Machine-learning estimates, not calculations

{"formula": "β-Ga2O3", "sg": "C2/m", "case": "Zn on the Ga sublattice immediately neighbouring the Re-on-Ga substitution", "xc": "ML-predicted HSE06", "remark": "shallow levels aren't counted", "transition level for 0/-1 relative to the VBM [eV]": 4.02}
{"formula": "4H-SiC", "case": "sulfur replacing a carbon atom beside a Ga_C substitution", "xc": "estimated HSE06", "remark": "shallow levels aren't counted", "E(0/-1) − E_VBM [eV]": 3.05}
{"formula": "monoclinic HfO2", "sg": "P21/c", "case": "Y substituting for Hf and an interstitial Fe atom on neighbouring sites", "xc": "surrogate HSE06", "remark": "shallow levels aren't counted", "0/-1 charge-state transition energy above the VBM [eV]": 3.88}
{"formula": "α-Al2O3", "case": "interstitial F in the first coordination shell of Ba substituting for Al", "xc": "ML-estimated HSE06", "remark": "shallow levels aren't counted", "+1/0 level relative to the VBM [eV]": 1.07}